Surrogate-model predictions

We ran ML-r2SCAN on interstitial C diffusion in ZrO2 (space group P42/nmc) (tetragonal, charge -2) and found that its migration barrier is 1.66 eV.
We ran ML-predicted r2SCAN on interstitially diffusing W in charge state +2 in rutile GeO2 and found that its migration barrier is 2.06 eV.
When diffusing Re interstitials carrying total charge +1 in SiC (space group F-43m) (3C) is calculated with ML-predicted r2SCAN, the migration barrier is 2.27 eV.
We ran estimated r2SCAN on C(Al) diffusing via V(Al) in the -2 charge state in α-Al2O3 and found that its kinetic barrier to long-range diffusion is 2.58 eV.